Sc2Pt4InAl (space group P-3m1)
functional: ML-r²SCAN
predicted energy band gap: 0.0 eV

Cs2NbBr2Cl4 (space group I4/mmm)
functional: ML-r²SCAN+rVV10
predicted energy band gap: 0.3 eV